Surrogate-model predictions

surrogate HSE06 hybrid DFT gives the (Ag(Ge) + V(O)) complex in α-quartz germania (remark: shallow levels aren't counted) a transition level above valence band (-2/-3) of 4.7 eV.
ML-estimated HSE06 hybrid DFT predicts that the (Ba(Be) + Li(Be)) complex in alpha-beryllium oxide has a binding energy (positive if they attract) (Fermi level at mid-gap) of 0.21 eV.
ML-predicted HSE06 hybrid DFT gives the (Fᵢ + Oᵢ) complex in bixbyite indium(III) oxide in Ia-3 (remark: shallow levels aren't counted) a transition level above valence band (0/-1) of 1.52 eV.
ML-HSE06 hybrid DFT predicts that Fe on Al's site next to P on Al's site in wurtzite AlN in P63mc (remark: shallow levels aren't counted) has a transition level above valence band (+1/-1) of 4.31 eV.
estimated r2SCAN meta-GGA predicts that N migration by the interstitial mechanism in SiO2 in P3221 (α-quartz, charge +1) has a migration barrier of 1.45 eV.
surrogate HSE06 hybrid DFT predicts that the (Se(P) + W(Ga)) complex in zinc-blende gallium phosphide has a binding energy (positive if they attract) (Se_P(+1) + W_Ga(0) → Se_P–W_Ga(+1)) of 0.32 eV.
estimated r2SCAN meta-GGA gives vacancy-assisted diffusion of substitutional iron on zinc sites in zinc-blende ZnTe in F-43m (charge state -3) a migration barrier of 1.18 eV.
estimated HSE06 hybrid DFT predicts that a complex of a potassium interstitial defect and a vanadium interstitial defect in magnesium oxide (MgO) in Fm-3m (remark: shallow levels aren't counted) has a transition level above valence band (+2/+1) of 5.09 eV.
ML-r2SCAN meta-GGA predicts that Mn migration by the interstitial mechanism in SiC in P63mc (4H, charge +3) has a migration barrier of 2.82 eV.
surrogate HSE06 hybrid DFT predicts that Sc on In's site next to Sr on Zn's site in InGaZnO4 in P2/m (an ordered alloy) has a binding energy (positive if they attract) (Fermi level at the valence band's top) of 0.14 eV.
ML-estimated HSE06 hybrid DFT gives Sr on La's site next to interstitial vanadium (V, which isn't a vacancy) in hexagonal La2O3 in P-3m1 a binding energy (positive if they attract) (Sr_La(-1) + vanadium_i(+4) → Sr_La–vanadium_i(+3)) of 0.91 eV.
ML-estimated HSE06 hybrid DFT gives the (Coᵢ + Cuᵢ) complex in diamond cubic silicon (remark: shallow levels aren't counted) a transition level above valence band (+1/0) of 0.74 eV.